Predictions of a model fitted to DFT for possibly hypothetical materials.

Formula; Symmetry; Functional; Result
Mg2Zn4Ga7Au7; R3; ML-r²SCAN; bulk modulus B 93 GPa
RbCuCrLa2Se; P21/m; ML-r2SCAN+rVV10; ħω_p 1.56 eV